Crystal  Symmetry  Functional  Bulk modulus [GPa]
BeZn2P2  I-42d  ML-r2SCAN meta-GGA  86
BaZn(PO4)ClF  P2_1/c  ML-r²SCAN+U  52